KCaInCl6 [P-31c] | ML-r2SCAN+rVV10 | me*: 1.22 m₀
tetragonal Mn₈Ir₇Si (109) surface [I4/mmm] | ML-r²SCAN | specific surface energy: 2.20 J/m^2
orthorhombic RbLiZnP₂O₇ (010) surface [Pmc2₁], from the bulk band edges | ML-r²SCAN | E_vac − E_VBM: 6.57 eV
tetragonal RuPtBe₂ [P4/mmm] | ML-r²SCAN | shear modulus: 122 GPa
BaI₂ (001) [Pnma] deposited on Cu (100) [Fm-3m], coincidence cell 2 | ML-r2SCAN+rVV10 (remark: this method failed a lab check) | work of separation per unit area: 0.75 J/m^2
cubic ordered In₀.₂₅Al₀.₇₅N [P-43m], N_{Al} | ML-HSE06 (remark: further charges may be stable) | donor level (0/+1) above Ev: 2.10 eV
ZrO₂–crystalline CdZnC₂ interface | ML-r²SCAN (remark: a learned potential made the glass) | work of adhesion Wad for rigid separation: 1.48 J/m^2
ZnS₀.₂₅Se₀.₇₅/Zn₀.₁₈₇₅Mg₀.₈₁₂₅S₀.₅₆₂₅Se₀.₄₃₇₅ grown on Zn₀.₃₁₂₅Mg₀.₆₈₇₅Se(001) | ML-HSE06 + SOC (remark: this method failed a lab check) | Ec(Zn₀.₁₈₇₅Mg₀.₈₁₂₅S₀.₅₆₂₅Se₀.₄₃₇₅) - Ec(ZnS₀.₂₅Se₀.₇₅): 0.45 eV
hexagonal Ta₂GaAs (11-24) surface [P6₃/mmc] | ML-PBEsol | specific surface energy: 1.91 J/m^2
orthorhombic BaSrTa₂Sb₄ [Pnma] | ML-r²SCAN | formation energy: -0.60 eV/atom
non-crystalline 30.7Al₂O₃·37.9SrO·31.4SiO₂ | ML-HSE06 (remark: a learned potential made the glass) | estimated energy gap including band tails: 5.20 eV
amorphous SiO₂/HfO₂ gate stack with 50% Eu–50% Ho oxide dipole layer | ML-r²SCAN (remark: a learned potential made the glass; this method failed a lab check; the HfO2 is largely crystalline) | threshold-voltage change (ΔVTH): -0.395 V
β-AlIn0.5Ga0.5O3/β-Al0.5Ga1.5O3 on β-Al0.5Ga1.5O3(001) | an ML model of a dielectric-dependent hybrid + SOC (remark: this method failed a lab check) | Ec(β-Al₀.₅Ga₁.₅O₃) - Ec(β-AlIn₀.₅Ga₀.₅O₃): 0.31 eV
monoclinic In₂AlAsSe₃ (100) surface [Cm], from the bulk band edges | ML-HSE06 | E_vac − E_VBM: 5.82 eV
ZnO/Ga0.3125Al0.6875N on GaN(0001) | ML-HSE06 + SOC (remark: this method failed a lab check) | Ev(ZnO) - Ev(Ga₀.₃₁₂₅Al₀.₆₈₇₅N): 0.50 eV
orthorhombic GdTa₃O₉ [Pnma] | ML-HSEsol | estimated electronic band gap: 4.53 eV